Values estimated by a neural network for materials that may not exist (not first-principles results).

With ML-r2SCAN+rVV10, we obtain for the ThSc8Si2S9 (31-1) surface (space group C2/m) a surface energy γ of 0.81 J/m^2.

With ML-r2SCAN+rVV10, we obtain for the Al2GaCa3KGe3O14 (51-1) surface (space group Cm) a surface energy γ of 1.36 J/m^2.

Calculations on the (10-11) surface of AlIn6O3 (space group P63/mmc) with ML-PBEsol yield a surface energy γ of 0.44 J/m^2.

With ML-PBEsol, we obtain for the HgMg2S3 (221) surface (space group Cmc21) a surface energy γ of 0.48 J/m^2.

Calculations on the (112) surface of Y4ZnNi4Ag3Pd12Pt4 (space group I-4m2) with ML-r²SCAN yield a surface energy γ of 1.59 J/m^2.

Calculations on the PGaVO4 (110) surface (space group P4122) with ML-r2SCAN+U yield a surface energy γ of 0.87 J/m^2.

With ML-r²SCAN, we obtain for the Rh3CuZn4Sc8 (210) surface (space group Fm-3m) a surface energy γ of 1.59 J/m^2.

Calculations on the AlIn5Nb (100) surface (space group P4/mmm) with ML-r²SCAN yield a surface energy γ of 0.60 J/m^2.

With ML-r2SCAN+rVV10, we obtain for the Mg7Sb9 (331) surface (space group F-43m) a surface energy γ of 0.47 J/m^2.

With ML-r²SCAN, we obtain for the (010) surface of La2CuSbS6 (space group P21/c) a surface energy γ of 0.49 J/m^2.

Calculations on the Cu2SiS3 (130) surface (space group C2) with ML-r2SCAN+rVV10 yield a surface energy γ of 0.66 J/m^2.

With ML-r2SCAN+rVV10, we obtain for the As8O9 (110) surface (space group P2/c) a surface energy γ of 0.19 J/m^2.

With ML-r²SCAN, we obtain for the MgBH3 (111) surface (space group Pnma) a surface energy γ of 0.43 J/m^2.

Calculations on the Pd2Si2Ni (041) surface (space group Cmcm) with ML-r²SCAN yield a surface energy γ of 1.37 J/m^2.

Calculations on the AgY4Li3Se2S6 (0001) surface (space group R-3m) with ML-r²SCAN yield a surface energy γ of 0.35 J/m^2.

Calculations on the Mg7Ca2Ba3 (0001) surface (space group R-3m) with ML-r²SCAN yield a surface energy γ of 0.48 J/m^2.

With ML-r2SCAN+U, we obtain for the OsNiO3 (11-20) surface (space group R3c) a surface energy γ of 1.69 J/m^2.

Calculations on the ZnMg2Nd3La6NO2 (0001) surface (space group R-3m) with ML-r²SCAN yield a surface energy γ of 0.88 J/m^2.

Calculations on the ZrTa (221) surface (space group Cmmm) with ML-r²SCAN yield a surface energy γ of 2.03 J/m^2.

Calculations on the (100) surface of Mg3Si6As8 (space group P4332) with ML-r2SCAN+rVV10 yield a surface energy γ of 0.81 J/m^2.

Calculations on the (211) surface of Sc2MoInC (space group P4/mmm) with ML-r²SCAN yield a surface energy γ of 1.87 J/m^2.

With ML-r²SCAN, we obtain for the vanadium dihydride (100) surface (space group Fm-3m) a surface energy γ of 1.66 J/m^2.

Calculations on the Ga4PtPdY2 (011) surface (space group Amm2) with ML-r²SCAN yield a surface energy γ of 1.36 J/m^2.

Calculations on the In8Mg7ZnF40 (01-1) surface (space group P-1) with ML-r²SCAN yield a surface energy γ of 0.66 J/m^2.